Estimates, from a fitted model

Hint: Zr0.98Ti0.02Se0.9 has an ML-estimated bulk modulus B of 120 GPa.